Rough figures, taken from calculations and perturbed at random

alpha-Ge, P atom occupying a Ge site next to a missing Ge atom
functional: approximate HSE06
location of ε(0/-1) above the valence band edge: 0.34 eV